# Predictions of a model fitted to DFT (not calculations)

TiPt3/CdZnTe2 (110) stack | ML-r2SCAN | γ_int 1.0 J m⁻²
WB2 on BP(110) | ML-r2SCAN | γ_int 2.4 J m⁻²
BaSi6/6H-SiC (0001) stack | ML-r2SCAN | γ_int 1.2 J m⁻²
CoSi on GaSb(110) | ML-r2SCAN | γ_int 1.5 J m⁻²
Zr3Ir/Si (111) stack | ML-r2SCAN | γ_int -0.5 J m⁻²
Ta5Si3 on SiGe(001) | ML-r2SCAN | γ_int 1.5 J m⁻²
Ti3AlC2 on GaAs(001) | ML-r2SCAN | γ_int -0.8 J m⁻²
YNi/BeTe (001) stack | ML-r2SCAN | γ_int -0.7 J m⁻²
Pd3B on ZnTe(110) | ML-r2SCAN | γ_int 0.6 J m⁻²
Pd2Ga/Ga2AsP (001) stack | ML-r2SCAN | γ_int 0.9 J m⁻²
NiGa/c-BN (110) stack | ML-r2SCAN | γ_int 3.7 J m⁻²
SnP3/CdZnTe2 (001) stack | ML-r2SCAN | γ_int 0.6 J m⁻²